# Estimates from a network trained on simulations for materials that may not exist (not simulated directly)

1. (110) monoclinic Bi<sub>2</sub>SnTe<sub>3</sub>Y<sub>6</sub> surface (C2/m, no. 12): ML-r2SCAN+rVV10 surface energy 1.02 J/m2
2. (001) monoclinic Ge<sub>5</sub>Mo<sub>2</sub>Ra<sub>2</sub> surface (C2/m, no. 12): ML-r2SCAN meta-GGA surface energy 0.48 J/m2
3. hexagonal magnesium selenide (MgSe) (P6<sub>3</sub>/mmc, no. 194), (10-12) surface plane: ML-r2SCAN+rVV10 surface energy 0.80 J/m2
4. (100) orthorhombic CCe<sub>3</sub>N<sub>2</sub> surface (Immm, no. 71): ML-r2SCAN meta-GGA surface energy 0.92 J/m2
5. (001) tetragonal Co<sub>2</sub>Fe<sub>2</sub>Ni surface (I4/mmm, no. 139): ML-r2SCAN meta-GGA surface energy 2.62 J/m2
6. (10-2) monoclinic Cd<sub>3</sub>O<sub>11</sub>RbV<sub>3</sub> surface (P2<sub>1</sub>/c, no. 14): ML-r2SCAN meta-GGA surface energy 0.52 J/m2
7. Sn6NbOF15 (Cc), (010) surface: ML-r2SCAN meta-GGA surface energy 0.17 J/m2
8. CsAlAs2S5 (P1), (001) surface: ML-r2SCAN meta-GGA surface energy 0.13 J/m2